LaIrSi (P21/c)
functional: ML-r2SCAN+rVV10
interband ε2 (2 eV): 16.7

orthorhombic NiSi(001) on cubic BaSnO3(110), lattice match 4
functional: ML-r2SCAN+rVV10
interface dipole: 0.00 eV

Y7Sc4Co5Ge6Os (#65), V_Y (q = 0) defect, Y-rich conditions
functional: ML-r2SCAN
unrelaxed formation energy: 3.57 eV

BaMgMnTe3 (Cmcm)
functional: ML-r2SCAN
vibrational free energy (100 K): 11.8 meV/atom

La4In3SiAs3O21 (#115)
functional: ML-r2SCAN
volume: 13.1 Å³/atom

Ac2O(CN2)2 (#15), at 300 kelvin
functional: ML-r2SCAN
lattice thermal conductivity in 100 nm grains: 2.37 W/(m K)

Co-Ir-Ga-Al compound CoIrGaAl (#216)
functional: ML-r2SCAN
reflectance (650 nm): 54.3 %

Sr2La3Te2O8F9 (#12)
functional: ML-r2SCAN
hole density of states mass: 9.1 m_e

Cd3ZnS4 (P-43m)
functional: ML-r2SCAN+rVV10 and r2SCAN
size of hydrostatic d: 0.00 pC/N

magnesium chromium yttrium boride (Mg2CrY5B2) (#127)
functional: ML-r2SCAN
density: 4.01 g/cm³

Ca12Y3In3Ag8Au14 (Pmmm)
functional: ML-r2SCAN
reflectance (450 nm): 52.3 %

Nb(110) deposited on InTaO4(010)
functional: ML-r2SCAN+rVV10
remark: this method failed a lab check
work of adhesion (at most twice the metal's surface energy): 2.59 J/m²

Hf2Cd4GePbO12 (#2)
functional: ML-r2SCAN
widest phonon gap: 35 cm-1

gamma-Ag3SI
functional: ML-HSE06
reflectance below the gap: 0.192

Mg3CdPb8O8F8 (#18)
functional: ML-r2SCAN+rVV10 shifted to the HSE06 gap
refractive index at 589 nm: 2.17

Al2SbP (#122)
functional: ML-r2SCAN+rVV10 and r2SCAN
highest polar longitudinal frequency: 440 cm-1